Output of a DFT surrogate:

| Crystal | Space group | Functional | Result |
|---|---|---|---|
| Nb4AlSiC2 | P-6m2 | ML-r2SCAN | plasma frequency ωp 4.12 eV |
| Y4Cu7Ir3Pd2 | P-1, #2 | ML-r2SCAN | plasma frequency ωp 2.90 eV |
| La4Si2Zn3 | R-3m | ML-r2SCAN | plasma frequency ωp 2.30 eV |
| LaAu2Al5 | Immm | ML-r2SCAN | plasma frequency ωp 4.53 eV |
| Sc2MnCo2 | Immm, #71 | ML-r2SCAN | plasma frequency ωp 3.07 eV |
| Cr2RuB2 | P4/mbm, #127 | an ML model of the bands' velocities (r2SCAN, with PBEsol's spin-orbit correction) | plasma energy ħω_p (r2SCAN) 2.85 eV |
| BaCu4As3 | P4/mmm, #123 | ML-r2SCAN | plasma frequency ωp 3.97 eV |
| FeCoGe4 | I4/mcm, #140 | ML-r2SCAN | plasma frequency ωp 2.58 eV |
| Sc5Rh4Si10 | P4/mbm, #127 | ML-r2SCAN, from the Fermi surface | average unscreened plasma frequency 2.84 eV |
| CeMn2GeP | I4mm, #107 | ML-r2SCAN | plasma frequency ωp 1.34 eV |
| Ca2Ru3RhSi4 | P-4m2, #115 | ML-r2SCAN | plasma frequency ωp 3.88 eV |
| Ca2Ir3O9 | Im-3, #204 | ML-r2SCAN | plasma frequency ωp 1.20 eV |
| MoCrCo12 | Pnma, #62 | ML-r2SCAN | plasma frequency ωp 3.20 eV |
| CaNiGa4 | Cmcm | ML-r2SCAN | plasma frequency ωp 5.43 eV |
| Sc32ZnCu3Ag8 | R-3m, #166 | ML-r2SCAN, from the Fermi surface | average unscreened plasma frequency 1.30 eV |
| Y3Mn4Au4 | I-43m | ML-r2SCAN | plasma frequency ωp 1.87 eV |